Estimates for ideal, clean interfaces

1. hexagonal NbN(10-10)/HfSi2(010): surrogate r2SCAN+rVV10 separation work 3.08 J m-2
2. NdHg(110)/PrPt2(110): surrogate r2SCAN+rVV10 separation work 2.76 J m-2